Estimated by a model fitted to DFT

crystal, functional, remark, result
face-centered cubic Ni(111) on trigonal AlPO4(0001), estimated r2SCAN+rVV10, this method failed a lab check: work of separation, ideal work of separation (W_sep) 1.63 J/m^2
α-Ti2Se(100) on tetragonal Nb5Se4(110), estimated r2SCAN+rVV10, -, ideal work of separation (W_sep) 2.26 J/m^2
AgMg(110) bonded to Sc-terminated ScB2(11−21), estimated r2SCAN+rVV10, "this method has passed no lab check, and failed one on pairs that react", separation work 1.56 J/m^2
tetragonal Mn2Au(103) on cubic TbHg(100), estimated r2SCAN+rVV10, -, ideal work of separation (W_sep) 2.82 J/m^2
hexagonal Co(10-10) on hexagonal La(0001), estimated r2SCAN+rVV10, -, ideal work of separation (W_sep) 3.47 J/m^2
Os(0001) bonded to MoSi2(001), estimated r2SCAN+rVV10, "this method has passed no lab check, and failed one on pairs that react", separation work 4.74 J/m^2
Pm-3m SrHg(110) on R-3m Ba3V2O8(01-12), estimated r2SCAN+rVV10, this method failed a lab check: work of separation, ideal work of separation (W_sep) 1.11 J/m^2
chalcopyrite CaGeN2(110) on scheelite CaWO4(001), estimated r2SCAN+rVV10, -, ideal work of separation (W_sep) 1.07 J/m^2